Read every value below as a machine-learned estimate of what the stated method would give, not as a calculation or measurement. Some random noise has been added.

For the neutral binding energy (referenced to the two isolated neutral defects, positive if pairing is favoured) for Si with the Cu_Si substitutional defect sitting right next to one Sc atom in place of a host Si atom, the ML-HSE06 value is 1.6 eV.
Result for a vacancy decorated with two Zn and two Te on adjacent substitutional sites in silicon, ML-HSE06 level, total binding energy (neutral cluster relative to all its separate neutral parts, positive if bound): 9.7 eV.
In the ML-HSE06 description of the dopant-decorated vacancy Be2V in Si (Fd-3m) (remark: all defects neutral), the total vacancy-dopant binding energy is 3.31 eV.
The ML-HSE06 result for the trapping energy (energy released when the neutral cluster binds one more neutral interstitial) of the complex formed when Hf at an interstitial site joins the Sn3V complex in silicon is 2.25 eV.
As for substitutional Zn and Fe at an interstitial site in adjacent positions in the germanium lattice (remark: all defects neutral), the pair binding energy with ML-HSE06 comes out at about 1.21 eV.
Our ML-HSE06 estimate of the binding energy of the added interstitial for the defect in Ge (Fd-3m) made by adding Cl at an interstitial site to a vacancy decorated with two Si on adjacent substitutional sites (remark: all defects neutral) is 2.9 eV.
The predicted overall cluster binding energy (all species neutral, positive when more stable than the fully separated parts) for the vacancy-dopant cluster PAs2V in germanium, using ML-HSE06, is 4.59 eV.
Within ML-HSE06, the interstitial trapping energy (energy before capture minus energy after, neutral charge states throughout) for Ge (Fd-3m) containing an interstitial C atom attached to the vacancy-dopant cluster C3V comes to about 4.72 eV.
Within ML-HSE06, the binding energy (separated minus paired, all defects neutral) for Cd on a host lattice site next to the Cr interstitial in silicon comes to 1.90 eV.
For Pt at an interstitial site and N at a site normally held by Ge on neighbouring sites in SiGe, ordered as zinc blende (the real alloy is random) (remark: all defects neutral), ML-HSE06 gives the binding energy as about 2.1 eV.
The association energy (energy released on pairing, with all species neutral) obtained with ML-HSE06 for a defect pair in silicon with Sr on the Si sublattice next to the Ru interstitial is 3.19 eV.
Method: ML-HSE06; property: total binding energy (fully separated minus clustered, neutral charge states throughout); structure: a single Bi2B2V defect in germanium; value: about 3.54 eV.
Entry for the defect in Si made by adding a single Co interstitial to a complex of one vacancy and four Ga on adjoining lattice sites: ML-HSE06 capture energy (drop in energy on adding one neutral interstitial to the neutral cluster) = 2.02 eV.
